Neural-network predictions for possibly hypothetical materials.

ML-r2SCAN run on N dissolved in Pd at 550 K finished: free energy of segregation to grain boundaries = -0.4 eV
an ML model of a dielectric-dependent hybrid+SOC run on NaTaO3/Ba0.5Ca0.5Hf0.5Ti0.5O3 on La0.5Y0.5ScO3(001) (remark: this method failed a lab check) finished: hole barrier from the first layer into the second = 0.1 eV